# ML estimates (not first-principles results)

## Ga3ScAs4 (P-43m)
ML-r2SCAN meta-GGA results
energy of formation: -0.53 eV/atom

## ScSe5 (P6mm)
ML-rev-vdW-DF2 results
predicted band gap: 0.00 eV